amorphous PrNbO4 on GaN was studied in ML-r²SCAN with hybrid band edges (remark: a learned potential made the glass; this method failed a lab check; 4f levels left out), where its conduction-band offset (PrNbO4 minus GaN) equals 1.31 eV. a GaAs channel with an amorphous Al0.7Si0.3O1.65 dielectric was studied in ML-r²SCAN with hybrid band edges (remark: a learned potential made the glass; this method failed a lab check), where its conduction-band offset (Al0.7Si0.3O1.65 minus GaAs) equals 2.82 eV. Within ML-r²SCAN with hybrid band edges, a GaN channel with an amorphous In0.8Nd0.2O1.5 dielectric (remark: a learned potential made the glass; this method failed a lab check; 4f levels left out) is found to have a conduction-band offset (In0.8Nd0.2O1.5 minus GaN) of -1.21 eV. Within ML-r²SCAN with hybrid band edges, a GaN channel with an amorphous Nb2Ti2O9 dielectric (remark: a learned potential made the glass; this method failed a lab check) is found to have a conduction-band offset (Nb2Ti2O9 minus GaN) of 0.71 eV. Within ML-r²SCAN with hybrid band edges, amorphous Y0.5Mg0.5O1.5N0.17 on 4H-SiC (remark: a learned potential made the glass; this method failed a lab check) is found to have a conduction-band offset (Y0.5Mg0.5O1.5N0.17 minus 4H-SiC) of 0.06 eV. a 4H-SiC channel with an amorphous Zn0.7Sc0.3O1.15 dielectric was studied in ML-r²SCAN with hybrid band edges (remark: a learned potential made the glass; this method failed a lab check), where its conduction-band offset (Zn0.7Sc0.3O1.15 minus 4H-SiC) equals -1.10 eV. a GaN channel with an amorphous Dy0.7Ta0.3O1.8 dielectric was studied in ML-r²SCAN with hybrid band edges (remark: a learned potential made the glass; this method failed a lab check; 4f levels left out), where its conduction-band offset (Dy0.7Ta0.3O1.8 minus GaN) equals 1.62 eV. a 4H-SiC channel with an amorphous Y0.9Ga0.1O1.5 dielectric was studied in ML-r²SCAN with hybrid band edges (remark: a learned potential made the glass; this method failed a lab check), where its conduction-band offset (Y0.9Ga0.1O1.5 minus 4H-SiC) equals -0.11 eV. amorphous Nb0.8Zn0.2O1.89N0.21 on 4H-SiC was studied in ML-r²SCAN with hybrid band edges (remark: a learned potential made the glass; this method failed a lab check), where its conduction-band offset (Nb0.8Zn0.2O1.89N0.21 minus 4H-SiC) equals -0.31 eV. a SiGe channel with an amorphous Zr0.6Zn0.4O1.6 dielectric was studied in ML-r²SCAN with hybrid band edges (remark: a learned potential made the glass; this method failed a lab check), where its conduction-band offset (Zr0.6Zn0.4O1.6 minus SiGe) equals 1.45 eV. Within ML-r²SCAN with hybrid band edges, a 4H-SiC channel with an amorphous Sn0.9Al0.1O1.05 dielectric (remark: a learned potential made the glass; this method failed a lab check) is found to have a conduction-band offset (Sn0.9Al0.1O1.05 minus 4H-SiC) of -1.06 eV. a GaN channel with an amorphous Al0.8Ta0.2O1.7 dielectric was studied in ML-r²SCAN with hybrid band edges (remark: a learned potential made the glass; this method failed a lab check), where its conduction-band offset (Al0.8Ta0.2O1.7 minus GaN) equals 2.39 eV. an InGaAs2 channel with an amorphous GaNdO3 dielectric was studied in ML-r²SCAN with hybrid band edges (remark: a learned potential made the glass; this method failed a lab check; 4f levels left out), where its conduction-band offset (GaNdO3 minus InGaAs2) equals 2.07 eV. Within ML-r²SCAN with hybrid band edges, a GaAs channel with an amorphous CaxBe1−xO (x = 0.7) dielectric (remark: a learned potential made the glass; this method failed a lab check) is found to have a conduction-band offset (Ca0.7Be0.3O1 minus GaAs) of 1.81 eV. Within ML-r²SCAN with hybrid band edges, amorphous Nd2O3 on SiGe (remark: a learned potential made the glass; this method failed a lab check; 4f levels left out) is found to have a conduction-band offset (Nd2O3 minus SiGe) of 1.91 eV. a 1L-WS2 channel with an amorphous SiO1.71N0.19 dielectric was studied in ML-r²SCAN with hybrid band edges (remark: a learned potential made the glass; this method failed a lab check), where its conduction-band offset (Si1O1.71N0.19 minus WS2) equals 2.69 eV.